Surrogate-model predictions

{"formula": "ZrSi2(010) (Cmcm) with a Lu(0001) (P63/mmc) overlayer", "xc": "ML-r2SCAN+rVV10", "work of separation [J/m²]": 3.82}
{"formula": "RbTmS2(10-14) (R-3m) with a CoSn2(110) (I4/mcm) overlayer", "xc": "ML-r2SCAN+rVV10", "remark": "this method failed a lab check: work of separation", "work of separation [J/m²]": 0.77}
{"formula": "BAsO4(100) (I-4) with a Ni3Ge(100) (Pm-3m) overlayer", "xc": "ML-r2SCAN+rVV10", "remark": "this method failed a lab check: work of separation", "work of separation [J/m²]": 0.81}
{"formula": "Pt(001) coating on SnO2-terminated BaSnO3(001)", "xc": "ML-r2SCAN+rVV10", "remark": "this method failed a lab check: a work of adhesion's change between two substrates", "work of separation [J/m²]": 1.96}
{"formula": "Ir4Si5(100) (P21/m) with a Bi2Ir2O7(111) (Fd-3m) overlayer", "xc": "ML-r2SCAN+rVV10", "work of separation [J/m²]": 2.44}
{"formula": "SrIn2O4(101) (Pnma) with a TaS3(10-1) (P21/m) overlayer", "xc": "ML-r2SCAN+rVV10", "remark": "this method failed a lab check: work of separation", "work of separation [J/m²]": 0.42}
{"formula": "Pm-3n Nb3Sn(100) on Pbcn FeAl3Si2(001)", "xc": "ML-r2SCAN+rVV10", "work of separation [J/m²]": 3.67}
{"formula": "GaSe(0001) (P-6m2) with a Ge4As2Te7(0001) (R-3m) overlayer", "xc": "ML-r2SCAN+rVV10", "work of separation [J/m²]": 0.2}
{"formula": "Yb(111) (Fm-3m) with a NbN(10-10) (P-6m2) overlayer", "xc": "ML-r2SCAN+rVV10", "work of separation [J/m²]": 2.51}
{"formula": "NdGa2(10-12) (P6/mmm) with an Au(110) (Fm-3m) overlayer", "xc": "ML-r2SCAN+rVV10", "work of separation [J/m²]": 2.87}
{"formula": "Mo3Te4(01-12) (R-3) with a Ti3AlN(110) (Pm-3m) overlayer", "xc": "ML-r2SCAN+rVV10", "work of separation [J/m²]": 2.33}
{"formula": "GaAs(100) (F-43m) with a GaSb(100) (F-43m) overlayer", "xc": "ML-r2SCAN+rVV10", "work of separation [J/m²]": 1.07}
{"formula": "Rh(111) coating on LaInO3(001)", "xc": "ML-r2SCAN+rVV10", "remark": "this method failed a lab check: a work of adhesion's change between two substrates", "work of separation [J/m²]": 1.94}
{"formula": "Pt5Se4(001) (P21/c) with an IrO2(100) (P42/mnm) overlayer", "xc": "ML-r2SCAN+rVV10", "work of separation [J/m²]": 1.46}
{"formula": "Be(0001) on LiTaO3(11−20) (lithium niobate structure)", "xc": "ML-r2SCAN+rVV10", "remark": "this method failed a lab check: a work of adhesion's change between two substrates", "work of separation [J/m²]": 1.28}
{"formula": "CuAlS2(101) (I-42d) with a ZrN(100) (Fm-3m) overlayer", "xc": "ML-r2SCAN+rVV10", "remark": "this method failed a lab check: work of separation", "work of separation [J/m²]": 1.22}